A fitted model's guesses for materials that may not exist

Ag₂ScF₅ (Pnma)
functional: ML-r2SCAN + spin-orbit coupling
SOC-induced valence-band spin splitting: 0.00 meV

Cs3RbSe4 (Immm)
functional: ML-r2SCAN + spin-orbit coupling
SOC-induced valence-band spin splitting: 0.00 meV

Nd4Si2O7Te2Se (I41/amd)
functional: ML-r2SCAN + spin-orbit coupling
SOC-induced valence-band spin splitting: 0.00 meV

Na5AgCl6 (C2/m)
functional: ML-r2SCAN + spin-orbit coupling
SOC-induced valence-band spin splitting: 0.00 meV

CaB2TeO6 (Cc)
functional: ML-r2SCAN + spin-orbit coupling
SOC-induced valence-band spin splitting: 2.16 meV

MnSn₂S₃ (P4/nmm)
functional: ML-r2SCAN + spin-orbit coupling
SOC-induced valence-band spin splitting: 0.00 meV

S₄H₉O (P2₁/c)
functional: ML-r2SCAN + spin-orbit coupling
SOC-induced valence-band spin splitting: 0.00 meV

NaScS₂ (R3̄m)
functional: ML-r2SCAN + spin-orbit coupling
SOC-induced valence-band spin splitting: 0.00 meV

Ba7CaCu4Ag12O16 (R-3)
functional: ML-r2SCAN + spin-orbit coupling
SOC-induced valence-band spin splitting: 0.00 meV

BaCeTl₂I₂Br₆ (C2/m)
functional: ML-r2SCAN + spin-orbit coupling
SOC-induced valence-band spin splitting: 0.00 meV

SbO(BF₄) (P2₁)
functional: ML-r2SCAN + spin-orbit coupling
SOC-induced valence-band spin splitting: 1.25 meV

C10H22O4SeSn2 (P-1)
functional: ML-r2SCAN + spin-orbit coupling
SOC-induced valence-band spin splitting: 0.00 meV

Nb3TeBr4Cl3 (P3m1)
functional: ML-r2SCAN + spin-orbit coupling
SOC-induced valence-band spin splitting: 8.24 meV

KInO (P3m1)
functional: ML-r2SCAN + spin-orbit coupling
SOC-induced valence-band spin splitting: 0.31 meV

ordered Cs₀.₇₅Rb₀.₂₅F (Cmmm)
functional: ML-r2SCAN + spin-orbit coupling
SOC-induced valence-band spin splitting: 0.00 meV

LaHP₂O₇·3H₂O (Aea2)
functional: ML-r2SCAN + spin-orbit coupling
SOC-induced valence-band spin splitting: 0.08 meV

CuAuAl₂S₄ (I4̄2m)
functional: ML-r2SCAN + spin-orbit coupling
SOC-induced valence-band spin splitting: 2.06 meV

La₂SbH₃ (C2/m)
functional: ML-r2SCAN + spin-orbit coupling
SOC-induced valence-band spin splitting: 0.00 meV

Ag2MgGeSe4 (Cmc21)
functional: ML-r2SCAN + spin-orbit coupling
SOC-induced valence-band spin splitting: 4.62 meV

TiAlW2O8 (I222)
functional: ML-r2SCAN + spin-orbit coupling
SOC-induced valence-band spin splitting: 2.66 meV

Na₂Cu₂ThO₄ (C2/m)
functional: ML-r2SCAN + spin-orbit coupling
SOC-induced valence-band spin splitting: 0.00 meV

Rb2SnGeBi2Br12 (P-1)
functional: ML-r2SCAN + spin-orbit coupling
SOC-induced valence-band spin splitting: 0.00 meV

La₅CuNi₂Bi₁₀Te₂₄ (Cm)
functional: ML-r2SCAN + spin-orbit coupling
SOC-induced valence-band spin splitting: 27.80 meV

SrBePH (P4/nmm)
functional: ML-r2SCAN + spin-orbit coupling
SOC-induced valence-band spin splitting: 0.00 meV

C₁₆H₁₈Y₄Na₂O₁₂V₂ (P1̄)
functional: ML-r2SCAN + spin-orbit coupling
SOC-induced valence-band spin splitting: 0.00 meV

Sr₃AsBO₃ (P6₃/mmc)
functional: ML-r2SCAN + spin-orbit coupling
SOC-induced valence-band spin splitting: 0.00 meV

C₁₃H₁₆YSrO₂ (C2/c)
functional: ML-r2SCAN + spin-orbit coupling
SOC-induced valence-band spin splitting: 0.00 meV

ordered Sr₀.₅Ca₀.₅MgSn₂O₆ (P1̄)
functional: ML-r2SCAN + spin-orbit coupling
SOC-induced valence-band spin splitting: 0.00 meV

dirubidium pentafluoroaluminate (P6̄2c)
functional: ML-r2SCAN + spin-orbit coupling
SOC-induced valence-band spin splitting: 0.01 meV

Ba2Ag3VS6 (C2/c)
functional: ML-r2SCAN + spin-orbit coupling
SOC-induced valence-band spin splitting: 0.00 meV

K₂Rb₄AlTl₂F₁₁ (P1̄)
functional: ML-r2SCAN + spin-orbit coupling
SOC-induced valence-band spin splitting: 0.00 meV

RbI₂F (P4/mmm)
functional: ML-r2SCAN + spin-orbit coupling
SOC-induced valence-band spin splitting: 0.00 meV